Neural-network predictions for materials that may not exist (not simulated directly)

Ni2SiP5 [C2/m] by ML-r2SCAN => stiffness matrix element C66 78.0 GPa
La2RhIr [Pnma] by ML-r2SCAN => abs. cross section per particle volume (small sphere in water, 700–1350 nm) 4.13 μm²/μm³
trigonal MoVKF6 [P312, #149] by ML-r2SCAN+U shifted to the HSE06 gap => optical constant n at 589 nm 1.49
monoclinic Pt5Pd4Ba6 [C2/m, #12] by ML-r2SCAN+rVV10 => interband contribution to ε2 at 2 eV 13.1
tetragonal SnHf2Li6F18 [P42/mnm, #136], temp. 300 K by ML-r2SCAN+U => median phonon lifetime (heat-carrying modes) 5.2 ps
CrRh4Cu [C2/m] by ML-r2SCAN => universal anisotropy index A^U 0.55
Al(100)/MnO2(100) junction by ML-r2SCAN+rVV10 => shortest distance across the interface 1.77 Å
monoclinic Al2CdTe2S2 [C2, #5] by ML-r2SCAN shifted to the HSE06 gap => zero-frequency electronic birefringence Δn(0) 0.068
monoclinic PuCaBaF7 [C2/m, #12] by ML-r2SCAN+U => predicted electronic band gap Eg with SOC included 1.71 eV
Y3Mn2Co6Ni [R-3m] by ML-r2SCAN => magnetization 0.951 T
BaBi5 [Cmmm] by ML-r2SCAN+rVV10 => abs. cross section per particle volume (small sphere in water, 700–1350 nm) 3.13 μm²/μm³
triclinic Sr8Mg4Si2Pt7F3 [P-1, #2] by ML-r2SCAN => interband contribution to ε2 at 3 eV 7.21